Output of a DFT surrogate for possibly hypothetical materials (not first-principles results)

Formula & Method & Remark & Estimated Tauc optical gap [eV] \\
\hline
amorphous Zn31Sr31Se38 & ML-r2SCAN with HSE06's shift & a learned potential made the glass; this method failed a lab check & 2.22 \\
a-Ge39Te22S39 (at.%) & ML-r2SCAN with HSE06's shift & a learned potential made the glass; this method failed a lab check & 0.92 \\
amorphous Bi44Pb40Co16 oxide & ML-r2SCAN with HSE06's shift & a learned potential made the glass; this method failed a lab check & 2.86 \\
amorphous Ni60Lu35Si5 oxide & ML-r2SCAN with HSE06's shift & a learned potential made the glass; this method failed a lab check & 4.18 \\
amorphous 55Al2O3–45ZnO (mol%) & ML-r2SCAN with HSE06's shift & a learned potential made the glass; this method failed a lab check & 4.20 \\
a-Ta8La5Ge5Se82 (at.%) & ML-r2SCAN with HSE06's shift & a learned potential made the glass; this method failed a lab check & 1.53 \\
amorphous Se64Nb19Pb17 oxide & ML-r2SCAN with HSE06's shift & a learned potential made the glass; this method failed a lab check & 4.12 \\
amorphous Te35Se27Si38 & ML-r2SCAN with HSE06's shift & a learned potential made the glass; this method failed a lab check & 1.55 \\
a-(Al2O3)0.783(Nb2O5)0.104(WO3)0.113 & ML-r2SCAN with HSE06's shift & a learned potential made the glass; this method failed a lab check & 4.33 \\
amorphous Pb57Ta43 oxide & ML-r2SCAN with HSE06's shift & a learned potential made the glass; this method failed a lab check & 3.69 \\
amorphous Hf51Zr24Al16B9 oxide & ML-r2SCAN with HSE06's shift & a learned potential made the glass; this method failed a lab check & 5.38 \\
a-Si0.59Sr0.35Al0.06O0.88N0.49 & ML-r2SCAN with HSE06's shift & a learned potential made the glass; this method failed a lab check & 4.87 \\
a-(Al2O3)0.361(PbO)0.408(TiO2)0.231 & ML-r2SCAN with HSE06's shift & a learned potential made the glass; this method failed a lab check & 3.83 \\
a-Al0.75Si0.25O0.68N0.63 & ML-r2SCAN with HSE06's shift & a learned potential made the glass; this method failed a lab check & 4.67 \\
a-Si0.84W0.16O0.63N1.02 & ML-r2SCAN with HSE06's shift & a learned potential made the glass; this method failed a lab check & 3.58 \\
a-(GeO2)0.639(Y2O3)0.204(La2O3)0.156 & ML-r2SCAN with HSE06's shift & a learned potential made the glass; this method failed a lab check & 5.10 \\
a-Ge12As10Se78 (at.%) & ML-r2SCAN with HSE06's shift & a learned potential made the glass; this method failed a lab check & 1.66 \\
amorphous Ge72Mo28 oxide & ML-r2SCAN with HSE06's shift & a learned potential made the glass; this method failed a lab check & 4.35 \\
a-(Al2O3)0.333(BaO)0.347(CaO)0.32 & ML-r2SCAN with HSE06's shift & a learned potential made the glass; this method failed a lab check & 5.10 \\
amorphous Si66P16Sr9W9 oxide & ML-r2SCAN with HSE06's shift & a learned potential made the glass; this method failed a lab check & 4.96 \\
amorphous Ta86Sc9Ga5 oxide & ML-r2SCAN with HSE06's shift & a learned potential made the glass; this method failed a lab check & 4.71 \\
a-(TiO2)0.793(La2O3)0.149(ZrO2)0.057 & ML-r2SCAN with HSE06's shift & a learned potential made the glass; this method failed a lab check & 4.26 \\
a-Si49Te3Se48 (at.%) & ML-r2SCAN with HSE06's shift & a learned potential made the glass; this method failed a lab check & 1.98 \\
amorphous Zr40Al29Hf17Si14 oxynitride with 29% N & ML-r2SCAN with HSE06's shift & a learned potential made the glass; this method failed a lab check & 3.81 \\